Machine-learning estimates, not calculations

At the ML-estimated r2SCAN+rVV10 level, Pnma HfSi(210) on Fm-3m HfN(100) shows an interface separation energy of 1.9 J/m2.